These calculated values have been blurred a little, so none is exact.

For the binding energy (positive if they attract) (between neutral defects) for Zn on Si's site next to interstitial Na in diamond cubic Si (Fd-3m), the approximate HSE value is about 1.52 eV.
Property: binding energy (positive if they attract) (between neutral defects); system: F on O's site next to a vacancy of Sc in cubic Sc2O3 (Ia-3); approximate HSE value: 4.1 eV.
Approximate HSE | the complex formed by interstitial H and a Fe-on-Ga substitution (Hᵢ–Fe_Ga) in beta-gallium oxide | binding energy (positive if they attract) (between neutral defects) | about 1.01 eV
Question: For the complex formed by an O-site vacancy and a F-on-O substitution (VO–FO) in cubic yttrium oxide (Ia3̄), what is the binding energy (positive if they attract) (between neutral defects) in approximate HSE? Answer: -0.37 eV.
With exchange and correlation described by approximate HSE, the binding energy (positive if they attract) (between neutral defects) for the complex formed by a Ga-site vacancy and a S-on-As substitution (VGa–SAs) in CuAu-I ordered In₀.₅Ga₀.₅As (P4̄m2, ordered arrangement of the alloy atoms) (remark: S_As–v_Ga(0) may not be converged; v_Ga can rearrange into a lower defect) is about 1.95 eV.
The table lists the approximate HSE binding energy (positive if they attract) (between neutral defects) for La on Zr's site next to Sr on Hf's site in HfZrO4 (Pc, an ordered alloy) as about 0.70 eV.
We consider the complex formed by an In-site vacancy and an O-on-P substitution (VIn–OP) in zinc-blende indium phosphide (remark: O_P–v_In can rearrange into a lower defect; v_In(0) can rearrange into a lower defect; the host may rearrange around v_In(0); v_In can rearrange into a lower defect), for which the approximate HSE binding energy (positive if they attract) (between neutral defects) is about 2.24 eV.
The binding energy (positive if they attract) (between neutral defects) that approximate HSE assigns to the complex formed by a substitutional Se impurity and a substitutional S impurity (SeSi–SSi) in silicon-I is about 1.90 eV.
In approximate HSE, the binding energy (positive if they attract) (between neutral defects) associated with the complex formed by a Zn-site vacancy and a Si-on-Ga substitution (VZn–SiGa) in monoclinic IGZO (P2/m, ordered arrangement of the alloy atoms) (remark: the host may rearrange around v_Zn(0)) is 2.75 eV.
Turning to Cu on Ga's site next to Zn on Ga's site in zinc-blende GaAs (F-43m), the approximate HSE binding energy (positive if they attract) (between neutral defects) amounts to about 0.91 eV.
For a system consisting of the complex formed by a substitutional Se impurity and a substitutional N impurity (SeSi–NSi) in diamond cubic silicon (Fd3̄m), the approximate HSE binding energy (positive if they attract) (between neutral defects) is 2.3 eV.
For F on O's site next to N on O's site in α-Al2O3 (R-3c), the binding energy (positive if they attract) (between neutral defects) expected from approximate HSE is about 5.80 eV.
As for the complex formed by a native C interstitial and antisite Si on the C sublattice (Cᵢ–Si_C) in 4H-silicon carbide, the binding energy (positive if they attract) (between neutral defects) with approximate HSE comes out at about 0.84 eV.
Method: approximate HSE; property: binding energy (positive if they attract) (between neutral defects); structure: a divacancy (V2) (VSi–VSi) in diamond cubic silicon (Fd3̄m); value: about 2.26 eV.
Evaluating the binding energy (positive if they attract) (between neutral defects) for the complex formed by interstitial Na and an Al-on-Si substitution (Naᵢ–Al_Si) in α-quartz silica (P3₂21) with approximate HSE gives about 6.73 eV.
Turning to the complex formed by interstitial H and an Al-on-Si substitution (Hᵢ–Al_Si) in tetragonal zirconium silicate (I4₁/amd), the approximate HSE binding energy (positive if they attract) (between neutral defects) amounts to about 5.5 eV.
In the case of the complex formed by a native C interstitial and a P-on-Si substitution (Cᵢ–P_Si) in 4H-silicon carbide, the binding energy (positive if they attract) (between neutral defects) from approximate HSE is 1.97 eV.
Approximate HSE predicts the binding energy (positive if they attract) (between neutral defects) for the complex formed by interstitial Li and a Na-on-Zn substitution (Liᵢ–Na_Zn) in wurtzite zinc oxide (P6₃mc) (remark: a level of Na_Zn may be missing) to be about 3.59 eV.
